All results below come from a machine-learned surrogate that estimates what the named method would give; none is a calculation or measurement. Some random noise has been added.

The value we adopt for the ML-predicted r2SCAN+rVV10 impurity-modified work of separation of Sn (100) on ZrN (001) with 7.6e14 atoms/cm² of sulfur trapped beneath the film (remark: this method has passed no lab check, and failed one on pairs that react) is 1.0 J m⁻².
Property: relaxed adhesion energy (work per area to split the interface, minimized over which surface keeps the impurity); system: a film of W (110) on WC-terminated W2C (110) with fluorine impurities at 1.1e15 cm⁻² at the interface (remark: not checked against measurements); ML-predicted r2SCAN value: 1.0 J m⁻².
The value we adopt for the ML-predicted r2SCAN relaxed film-substrate work of separation of the Ta (110)/Ti2N (111) interface with a sheet density of 2.3e14 aluminum atoms per cm² (remark: not checked against measurements) is 3.0 J m⁻².
Checked the ML-predicted r2SCAN+rVV10 film-substrate work of separation (including relaxation, with the impurity remaining on the surface where it is more stable) for CuAu (101) in contact with TaC (001) across an interface containing 3.8 atoms of phosphorus per square nanometre (remark: this method has passed no lab check, and failed one on pairs that react) and got 1.65 J m⁻².
